Values estimated by a neural network for known or invented materials (not calculations):

With ML-HSE06+SOC, we obtain for an InAs0.3125P0.6875/In0.625Ga0.375As heterostructure, coherently strained to (001)-oriented AlP0.3125Sb0.6875 (remark: this method failed a lab check) a barrier height for holes going from InAs0.3125P0.6875 to In0.625Ga0.375As of -0.27 eV.
Calculations on InAs/Al0.6875Ga0.3125As on InP(110) with ML-HSE06+SOC (remark: this method failed a lab check) yield a barrier height for holes going from InAs to Al0.6875Ga0.3125As of 0.42 eV.
Calculations on an In0.875Al0.125As0.25P0.75/GaAs0.6875Sb0.3125 heterostructure, coherently strained to (110)-oriented InP with ML-HSE06+SOC (remark: this method failed a lab check) yield a barrier height for holes going from In0.875Al0.125As0.25P0.75 to GaAs0.6875Sb0.3125 of -0.70 eV.
Calculations on a GaP/In0.5Al0.3125Ga0.1875As0.8125P0.1875 heterostructure, coherently strained to (110)-oriented InP with ML-HSE06+SOC (remark: this method failed a lab check) yield a barrier height for holes going from GaP to In0.5Al0.3125Ga0.1875As0.8125P0.1875 of 0.11 eV.
With ML-HSE06+SOC, we obtain for an In0.625Al0.375As0.875P0.125/In0.25Al0.75As heterostructure, coherently strained to (001)-oriented GaAs (remark: this method failed a lab check) a barrier height for holes going from In0.625Al0.375As0.875P0.125 to In0.25Al0.75As of 0.26 eV.
With ML-HSE06+SOC, we obtain for Al0.5625Ga0.4375As0.375Sb0.625/In0.875Ga0.125As0.8125Sb0.1875 on GaSb(001) (remark: this method failed a lab check) a barrier height for holes going from Al0.5625Ga0.4375As0.375Sb0.625 to In0.875Ga0.125As0.8125Sb0.1875 of 0.09 eV.
Calculations on an AlAs0.25Sb0.75/In0.375Ga0.625As heterostructure, coherently strained to (001)-oriented AlP with ML-HSE06+SOC (remark: this method failed a lab check) yield a barrier height for holes going from AlAs0.25Sb0.75 to In0.375Ga0.625As of 0.37 eV.
With ML-HSE06+SOC, we obtain for In0.375Ga0.625As/Al0.25Ga0.75As on In0.25Al0.75As(001) (remark: this method failed a lab check) a barrier height for holes going from In0.375Ga0.625As to Al0.25Ga0.75As of 0.11 eV.